{"compound": "Hf4Sc2SrS12", "space_group": "P-31m", "method": "ML-r²SCAN+rVV10", "estimated energy band gap [eV]": 1.87}
{"compound": "In0.125Al0.6875Ga0.1875P0.625Sb0.375/In0.5Al0.5As0.0625P0.9375 heterostructure, pseudomorphic on InAs(110)", "method": "ML-HSE06 + spin-orbit coupling", "remark": "this method failed a lab check", "valence-band offset (In0.125Al0.6875Ga0.1875P0.625Sb0.375 minus In0.5Al0.5As0.0625P0.9375) [eV]": 0.43}
{"compound": "Th6Cd3Ga2Ir", "space_group": "P1", "method": "ML-r²SCAN", "plasma frequency [eV]": 2.23}
{"compound": "Imma Zn2SnO4(001) [spinel (100)] on P-4m2 Ga2AsP(112) [zincblende (110)], fit 3", "method": "ML-r²SCAN+rVV10 with HSE06 band edges", "valence-band offset (Zn2SnO4 minus Ga2AsP) [eV]": -2.18}
{"compound": "Bi4Mo5Os16W15", "space_group": "Cm", "system": "(001) surface", "method": "ML-r²SCAN", "surface formation energy [J m-2]": 0.20}
{"compound": "Ti3SnO8", "space_group": "Immm", "system": "(110) surface", "method": "ML-r²SCAN+rVV10", "E_vac − E_VBM [eV]": 7.95}
{"compound": "BaPdO3", "space_group": "P63/mmc", "method": "ML-HSE06", "estimated energy band gap [eV]": 3.05}
{"compound": "Mg2Ag3Ba", "space_group": "Cmmm", "method": "ML-r²SCAN", "estimated energy band gap [eV]": 0.00}
{"compound": "YMg2TiAl2B12", "space_group": "P21/m", "method": "ML-r²SCAN", "elastic shear modulus [GPa]": 156}
{"compound": "AuCa2As2", "space_group": "P-6m2", "method": "ML-r²SCAN", "bulk elastic modulus [GPa]": 58}
{"compound": "Nb5Se4 (110) surface", "space_group": "I4/m", "method": "an ML model of the study of adsorption in HSE06 (starting from r²SCAN's structures)", "HSE06-calculated hydrogen adsorption energy ΔE_H [eV]": 0.14}
{"compound": "CeNBr", "space_group": "P4/nmm", "method": "ML-r²SCAN+rVV10", "mh [m_0]": 1.51}